# Estimates from a network trained on simulations for known or invented materials

ML-DFT-r2SCAN predicts that Pd₃Cu₁₀In₅Al₂La₂ [Pnma] has a smallest principal value of unscreened ħω_p of 2.8 eV.